Machine-learning estimates, not calculations

| formula | functional | remark | result |
|---|---|---|---|
| BaMgF4(010)/orthorhombic SrZrO3(001) stack | ML-estimated r²SCAN+rVV10 | - | interface separation energy 0.98 J m⁻² |
| MoB2(01−12) with a Mg(0001) overlayer | ML-estimated r²SCAN+rVV10 | this method has passed no lab check, and failed one on pairs that react | work of interfacial separation per unit area 2.6 J m⁻² |
| Li3PO4(010) with a Sb(0001) overlayer | ML-estimated r²SCAN+rVV10 | this method failed a lab check: a work of adhesion's change between two substrates | work of interfacial separation per unit area 0.26 J m⁻² |
| Sn(100) on TiO2(100) (rutile structure) | ML-estimated r²SCAN+rVV10 | this method failed a lab check: a work of adhesion's change between two substrates | work of interfacial separation per unit area 0.48 J m⁻² |
| Zn(0001)/AgScSe2(10-12) stack | ML-estimated r²SCAN+rVV10 | this method failed a lab check: work of separation | interface separation energy 0.71 J m⁻² |
| I41md NbAs(101) on Im-3m W(100) | ML-estimated r²SCAN+rVV10 | - | interface separation energy 4.31 J m⁻² |
| Fm-3m InTe(111) on P-3m1 MgBr2(0001) | ML-estimated r²SCAN+rVV10 | this method failed a lab check: work of separation | interface separation energy 0.2 J m⁻² |
| Ni3N(0001)/Ba3SnO(111) stack | ML-estimated r²SCAN+rVV10 | - | interface separation energy 2.66 J m⁻² |
| Cu2ZnSnS4(001)/Rb2Se3(010) stack | ML-estimated r²SCAN+rVV10 | - | interface separation energy 0.77 J m⁻² |
| Im-3m W(110) on Pnma CaZrO3(010) | ML-estimated r²SCAN+rVV10 | this method failed a lab check: work of separation | interface separation energy 1.9 J m⁻² |
| Im-3m Cr(100) on P63/mmc Hf(0001) | ML-estimated r²SCAN+rVV10 | - | interface separation energy 3.35 J m⁻² |
| Nb(110)/ZnSe2(110) stack | ML-estimated r²SCAN+rVV10 | this method failed a lab check: work of separation | interface separation energy 3.18 J m⁻² |